Surrogate-model predictions

the Ta(111)/PdTe(10-11) interface was studied in surrogate r2SCAN+rVV10, where its work per unit area to separate the interface into two free surfaces equals 3.62 J m⁻². Al(001) on BaO(110) (rock salt structure) was studied in surrogate r2SCAN+rVV10 (remark: this method failed a lab check: a work of adhesion's change between two substrates), where its reversible work per unit area to separate the interface into two free surfaces equals 1.45 J m⁻². Within surrogate r2SCAN+rVV10, the Cu2HgSiTe4(001)/SiSe2(010) interface is found to have a work per unit area to separate the interface into two free surfaces of 0.43 J m⁻². the Ru(10-11)/Ac(111) interface was studied in surrogate r2SCAN+rVV10, where its work per unit area to separate the interface into two free surfaces equals 3.48 J m⁻². Within surrogate r2SCAN+rVV10, the PdAs2(111)/Ge2Sb2Te5(0001) interface (remark: this method failed a lab check: work of separation) is found to have a work per unit area to separate the interface into two free surfaces of 0.84 J m⁻². Within surrogate r2SCAN+rVV10, Fm-3m Mg2Si(110) on I-42d CuGaS2(110) is found to have a work per unit area to separate the interface into two free surfaces of 0.99 J m⁻². Within surrogate r2SCAN+rVV10, I41/a CaMoO4(001) on Fm-3m CdO(100) is found to have a work per unit area to separate the interface into two free surfaces of 0.54 J m⁻². Fm-3m RbH(110) on Pnma BaBr2(100) was studied in surrogate r2SCAN+rVV10, where its work per unit area to separate the interface into two free surfaces equals 0.28 J m⁻². the body-centered cubic W(100)/MgBr2(0001) interface was studied in surrogate r2SCAN+rVV10 (remark: this method failed a lab check: work of separation), where its work per unit area to separate the interface into two free surfaces equals 0.61 J m⁻². I41/amd Sn(100) on I4/mmm WSi2(101) was studied in surrogate r2SCAN+rVV10, where its work per unit area to separate the interface into two free surfaces equals 1.55 J m⁻². Within surrogate r2SCAN+rVV10, the Ti3B4(001)/PdTe(10-10) interface is found to have a work per unit area to separate the interface into two free surfaces of 2.58 J m⁻². Na(110) in contact with TiSi-terminated Ti5Si3(10−11) (Mn5Si3 structure) was studied in surrogate r2SCAN+rVV10 (remark: this method has passed no lab check, and failed one on pairs that react), where its reversible work per unit area to separate the interface into two free surfaces equals 1.18 J m⁻².